Estimated by a model fitted to DFT

Compound  Method  Remark  Work of separation per unit area [J/m²]
cubic CeO2(111) covered by orthorhombic TiGe2(010)  surrogate r2SCAN+rVV10  this method failed a lab check: work of separation  1.5
cubic GeTe(111) covered by tetragonal LaOF(101)  surrogate r2SCAN+rVV10  -  0.6